Machine-learning estimates for materials that may not exist

1. ordered GaSb0.25P0.75 (P-43m), neutral phosphorus-site vacancy (V_P), P-rich regime: ML-r2SCAN+rVV10 formation energy 3.40 eV
2. Mn3Ti (P63/mmc): ML-r²SCAN formation energy -0.06 eV per atom
3. Ca3Ir4Ge4 (Immm), neutral germanium-site vacancy (V_Ge), Ge-rich regime: ML-r²SCAN formation energy 2.48 eV
4. Ba2TiSnAs4O16 (C2/m): ML-r²SCAN electronic permittivity 3.29
5. a-Sn0.35Zn0.24P0.23Al0.18O1.785: ML-r2SCAN+rVV10 (remark: a learned potential made the glass) formation energy -2.17 eV/atom
6. (100) TaZr4ScSi4 surface (P4/m): ML-r²SCAN surface energy 2.03 J/m²
7. Y3Mg3Zn4CuSn (Amm2): ML-r2SCAN+rVV10 shear modulus 39.7 GPa
8. H14C12N4O7 (Pbcn): ML-HSE predicted band gap 3.33 eV
9. a-Si0.62P0.38O2.19: ML-r2SCAN with HSE06's shift (remark: a learned potential made the glass; this method failed a lab check) predicted Tauc gap 7.71 eV
10. (001) BeGeAs2 surface (P21): ML-r²SCAN ionization energy 5.25 eV
11. hexagonal Mg(10-10) contact to orthorhombic AlGaN2(010) [wurtzite (10-10)], lattice match 3: ML-r2SCAN+rVV10 with HSE06 band edges (remark: this method failed a lab check) electron barrier 2.13 eV
12. (010) ordered Zr1.5Ti3.5AlAs2N2 surface (Pmm2): ML-r²SCAN adsorption energy of H by r2SCAN -0.69 eV